ML-r²SCAN predicts that largely disordered HfPt on amorphous ZrO2 (remark: a learned potential made the glass; this method failed a lab check) has an effective work function of 3.66 eV.

ML-r²SCAN predicts that Ga3Zr deposited on a-ZrO2 (remark: a learned potential made the glass; this method failed a lab check) has an effective work function of 3.91 eV.

ML-r²SCAN predicts that BaTl deposited on a-ZrO2 (remark: a learned potential made the glass; this method failed a lab check) has an effective work function of 3.54 eV.

ML-r²SCAN predicts that crystalline Zr3HfN4 deposited on a-Al2O3, interfacial oxygen 2 nm⁻² (remark: a learned potential made the glass; this method failed a lab check) has an effective work function of 3.76 eV.

ML-r²SCAN predicts that Sc3Nb on amorphous HfO2 (remark: a learned potential made the glass; this method failed a lab check) has an effective work function of 3.35 eV.

ML-r²SCAN gives Al3Zr deposited on a-SiO2 (remark: a learned potential made the glass; this method failed a lab check) an effective work function of 3.95 eV.

ML-r²SCAN gives crystalline NbAlN2 deposited on a-Al2O3 (remark: a learned potential made the glass; this method failed a lab check) an effective work function of 4.12 eV.

ML-r²SCAN predicts that AlN on amorphous HfO2 (remark: a learned potential made the glass; this method failed a lab check) has an effective work function of 3.69 eV.

ML-r²SCAN predicts that Zr3Ir deposited on a-Al2O3, interfacial oxygen 2 nm⁻² (remark: a learned potential made the glass; this method failed a lab check) has an effective work function of 3.64 eV.

ML-r²SCAN gives crystalline MoC deposited on a-HfSiO4, interfacial oxygen 7 nm⁻² (remark: a learned potential made the glass; this method failed a lab check) an effective work function of 4.86 eV.

ML-r²SCAN gives Pt3Sr on amorphous Al2O3 with 2 O/nm² between them (remark: a learned potential made the glass; this method failed a lab check) an effective work function of 4.24 eV.

ML-r²SCAN gives Mg3Al deposited on a-ZrO2 (remark: a learned potential made the glass; this method failed a lab check) an effective work function of 3.51 eV.

ML-r²SCAN predicts that Cr3Hf deposited on a-ZrO2 (remark: a learned potential made the glass; this method failed a lab check) has an effective work function of 3.86 eV.

ML-r²SCAN gives Ru3Ir deposited on a-ZrO2, interfacial oxygen 7 nm⁻² (remark: a learned potential made the glass; this method failed a lab check) an effective work function of 5.53 eV.

ML-r²SCAN predicts that crystalline WMoC2 on amorphous SiO2 (remark: a learned potential made the glass; this method failed a lab check) has an effective work function of 4.23 eV.

ML-r²SCAN predicts that Zn3Hf deposited on a-HfO2 (remark: a learned potential made the glass; this method failed a lab check) has an effective work function of 3.66 eV.

ML-r²SCAN predicts that Au3Tl on amorphous Al2O3 (remark: a learned potential made the glass; this method failed a lab check) has an effective work function of 4.31 eV.

ML-r²SCAN gives crystalline Ti3Ag on amorphous Al2O3 (remark: a learned potential made the glass; this method failed a lab check) an effective work function of 3.75 eV.

ML-r²SCAN predicts that Ru3Cr deposited on a-ZrO2 (remark: a learned potential made the glass; this method failed a lab check) has an effective work function of 4.35 eV.

ML-r²SCAN gives NiOs deposited on a-Al2O3 (remark: a learned potential made the glass; this method failed a lab check) an effective work function of 4.47 eV.

ML-r²SCAN predicts that crystalline Zr3AlN4 deposited on a-HfSiO4 (remark: a learned potential made the glass; this method failed a lab check) has an effective work function of 4.26 eV.

ML-r²SCAN gives crystalline NbCoC2 deposited on a-Al2O3, interfacial oxygen 7 nm⁻² (remark: a learned potential made the glass; this method failed a lab check) an effective work function of 4.85 eV.

ML-r²SCAN gives AgOs on amorphous HfO2 (remark: a learned potential made the glass; this method failed a lab check) an effective work function of 4.00 eV.

ML-r²SCAN gives Ru3W on amorphous Al2O3 with 4.5 O/nm² between them (remark: a learned potential made the glass; this method failed a lab check) an effective work function of 4.99 eV.